# Predictions of a model fitted to DFT for real and hypothetical materials (not first-principles results)

crystal, theory, remark, work of adhesion (Wad) [J/m²]
bilayer PdSeO₃, ML-r2SCAN+rVV10, this method failed a lab check, 0.408
bilayer TaPd2Te3, ML-r2SCAN+rVV10, this method failed a lab check, 0.367
bilayer GaCl₂, ML-r2SCAN+rVV10, this method failed a lab check, 0.185
bilayer YAgP₂S₆, ML-r2SCAN+rVV10, this method failed a lab check, 0.235
bilayer SiAs₂, ML-r2SCAN+rVV10, this method failed a lab check, 0.291
bilayer BiTe₂S, ML-r2SCAN+rVV10, this method failed a lab check, 0.356
bilayer BiS₂, ML-r2SCAN+rVV10, this method failed a lab check, 0.374
bilayer TaNi₂Se₃, ML-r2SCAN+rVV10, this method failed a lab check, 0.343
bilayer NaB(OH)₄, ML-r2SCAN+rVV10, this method failed a lab check, 0.563
bilayer ZrClS, ML-r2SCAN+rVV10, this method failed a lab check, 0.258
bilayer Ni2PTe2, ML-r2SCAN+rVV10, this method failed a lab check, 0.361
bilayer Ta₃SeI₇, ML-r2SCAN+rVV10, this method failed a lab check, 0.264